crystalline Sc on an a-ZrO2 substrate
functional: ML-r2SCAN
remark: a learned potential made the glass
unrelaxed work of separation: 5.22 J/m²

ScTi2Se4 in P321
functional: ML-r2SCAN
Drude plasma frequency: 1.21 eV